{"formula": "Hf6 N9 Na2 Tl1", "sg": "P3̄1m, trigonal", "xc": "ML-r2SCAN", "CBM effective mass [m_e]": 0.75}